Surrogate-model predictions

Formula	Space group	System	Theory	Result
sinoite (Si₂N₂O)	-	I substitutional on N paired with a Ti substitutional on Si	surrogate hybrid DFT (HSE06)	binding energy (I_N⁰ + Ti_Si⁻ -> (I_N–Ti_Si)⁻, > 0 is attractive) 1.06 eV
theta-Al₂O₃	-	Sb substitutional on Al paired with interstitial H	surrogate hybrid DFT (HSE06)	binding energy (Sb_Al⁺ + Hᵢ⁻ -> (Sb_Al–Hᵢ)⁰, > 0 is attractive) 1.78 eV
ordered Hf₀.₅Zr₀.₅O₂	Pc, no. 7	P substitutional on O paired with an O vacancy defect, chemically ordered alloy	surrogate hybrid DFT (HSE06)	binding energy (P_O³⁺ + Vac_O²⁺ -> (P_O–Vac_O)⁵⁺, > 0 is attractive) 0.15 eV
c-BN	-	Fe substitutional on B paired with interstitial vanadium	ML-predicted hybrid DFT (HSE06)	binding energy (n-type limit, EF = Ec, > 0 is attractive) 1.84 eV
2H-WSe₂	-	Be substitutional on W paired with a Zn substitutional on W	ML-hybrid DFT (HSE06)	binding energy (Be_W⁻ + Zn_W⁰ -> (Be_W–Zn_W)⁻, > 0 is attractive) 0.94 eV
Cu2O	Pn-3m	Cd on Cu's site next to Mg on Cu's site	surrogate hybrid DFT (HSE06)	binding energy (neutral pair from neutral constituents, > 0 is attractive) 0.68 eV
zinc-blende Si₀.₅Ge₀.₅	-	Ag substitutional on Si paired with interstitial Cu, chemically ordered alloy	estimated hybrid DFT (HSE06)	binding energy (n-type limit, EF = Ec, > 0 is attractive) 0.82 eV
diamond cubic Si	Fd-3m	Sb on Si's site next to Ti on Si's site	ML-estimated hybrid DFT (HSE06)	binding energy (Sb_Si⁺ + Ti_Si⁰ -> (Sb_Si–Ti_Si)⁺, > 0 is attractive) 0.18 eV
monoclinic HfO₂	P2₁/c, no. 14	Al substitutional on Hf paired with a Hf vacancy defect	ML-predicted hybrid DFT (HSE06)	binding energy (Al_Hf⁰ + Vac_Hf⁰ -> (Al_Hf–Vac_Hf)⁰, > 0 is attractive) 1.17 eV
CuAu-I ordered In₀.₅Ga₀.₅As	-	Te substitutional on As paired with interstitial H, chemically ordered alloy	ML-hybrid DFT (HSE06)	binding energy (Te_As⁺ + Hᵢ⁺ -> (Te_As–Hᵢ)²⁺, > 0 is attractive) -0.37 eV
tetragonal TiSrO₃	I4/mcm, no. 140	Na substitutional on Ti paired with a Ta substitutional on Sr	ML-hybrid DFT (HSE06)	binding energy (Na_Ti³⁻ + Ta_Sr²⁺ -> (Na_Ti–Ta_Sr)⁻, > 0 is attractive) 0.53 eV
4H-SiC	P6₃mc, no. 186	Ag substitutional on Si paired with a Li substitutional on C	ML-estimated hybrid DFT (HSE06)	binding energy (Ag_Si⁰ + Li_C⁺ -> (Ag_Si–Li_C)⁺, > 0 is attractive) 3.28 eV
Ge	-	substitutional Br atom paired with interstitial H	estimated hybrid DFT (HSE06)	binding energy (Br_Ge⁺ + Hᵢ⁻ -> (Br_Ge–Hᵢ)⁰, > 0 is attractive) 1.46 eV
cubic Sc₂O₃	-	Ag substitutional on Sc paired with a Si substitutional on O	ML-hybrid DFT (HSE06)	binding energy (Ag_Sc²⁻ + Si_O²⁺ -> (Ag_Sc–Si_O)⁰, > 0 is attractive) 2.71 eV
zircon-type HfSiO₄	-	C substitutional on Si paired with a La substitutional on Hf	ML-hybrid DFT (HSE06)	binding energy (neutral pair from neutral constituents, > 0 is attractive) 1.46 eV
CdTe	-	As substitutional on Te paired with a Ba substitutional on Cd	estimated hybrid DFT (HSE06)	binding energy (As_Te⁻ + Ba_Cd⁰ -> (As_Te–Ba_Cd)⁻, > 0 is attractive) 0.25 eV
molybdenite (MoS₂)	P6₃/mmc, no. 194	P substitutional on S paired with interstitial Cu	ML-hybrid DFT (HSE06)	binding energy (neutral pair from neutral constituents, > 0 is attractive) 2.01 eV
rutile GeO2	P42/mnm	Al on Ge's site next to Ba on Ge's site	estimated hybrid DFT (HSE06)	binding energy (Al_Ge⁻ + Ba_Ge⁻ -> (Al_Ge–Ba_Ge)²⁻, > 0 is attractive) 0.09 eV
ZnO	-	Zn vacancy defect paired with interstitial F	surrogate hybrid DFT (HSE06)	binding energy (EF = Ev + Eg/2, > 0 is attractive) 1.06 eV
beta-Si3N4	P63/m	vacancy of Si next to interstitial Li	ML-predicted hybrid DFT (HSE06)	binding energy (neutral pair from neutral constituents, > 0 is attractive) 6.2 eV
beta-Ga2O3	C2/m	Li on Ga's site next to interstitial Na	ML-hybrid DFT (HSE06)	binding energy (Li_Ga⁺ + Naᵢ⁺ -> (Li_Ga–Naᵢ)²⁺, > 0 is attractive) 0.28 eV
rhombohedral perovskite AlLaO₃	-	Mg substitutional on Al paired with interstitial Co	ML-estimated hybrid DFT (HSE06)	binding energy (n-type limit, EF = Ec, > 0 is attractive) 0.15 eV
AlN	-	Be substitutional on Al paired with interstitial Co	surrogate hybrid DFT (HSE06)	binding energy (neutral pair from neutral constituents, > 0 is attractive) 4.84 eV
GaSb	-	interstitial O paired with interstitial O	surrogate hybrid DFT (HSE06)	binding energy (neutral pair from neutral constituents, > 0 is attractive) 0.39 eV
rutile TiO₂	-	C substitutional on O paired with a N substitutional on O	ML-predicted hybrid DFT (HSE06)	binding energy (C_O⁴⁺ + N_O⁻ -> (C_O–N_O)³⁺, > 0 is attractive) 1.49 eV
GaN	-	Be substitutional on Ga paired with a P substitutional on Ga	ML-predicted hybrid DFT (HSE06)	binding energy (Be_Ga⁻ + P_Ga²⁺ -> (Be_Ga–P_Ga)⁺, > 0 is attractive) 1.01 eV
rutile SnO₂	-	Ta substitutional on Sn paired with a Te substitutional on O	estimated hybrid DFT (HSE06)	binding energy (Ta_Sn⁺ + Te_O⁰ -> (Ta_Sn–Te_O)⁺, > 0 is attractive) 0.16 eV
cubic diamond (C)	-	substitutional Al atom paired with interstitial Cl	ML-predicted hybrid DFT (HSE06)	binding energy (neutral pair from neutral constituents, > 0 is attractive) 4.13 eV
ZnGaInO₄	P2/m, no. 10	Mg substitutional on Zn paired with a Re substitutional on Zn, chemically ordered alloy	ML-predicted hybrid DFT (HSE06)	binding energy (Mg_Zn⁰ + Re_Zn⁴⁺ -> (Mg_Zn–Re_Zn)⁴⁺, > 0 is attractive) -0.12 eV
m-ZrO₂	-	Sn substitutional on Zr paired with interstitial F	ML-estimated hybrid DFT (HSE06)	binding energy (Fermi level at the host's own trapped hole's level, > 0 is attractive) -0.03 eV
zinc-blende GaAs	F-43m	N on As's site next to Y on Ga's site	ML-hybrid DFT (HSE06)	binding energy (p-type limit, EF = Ev, > 0 is attractive) 0.69 eV
wurtzite BeO	P6₃mc, no. 186	C substitutional on O paired with a N substitutional on O	surrogate hybrid DFT (HSE06)	binding energy (C_O³⁺ + N_O⁰ -> (C_O–N_O)³⁺, > 0 is attractive) 3.46 eV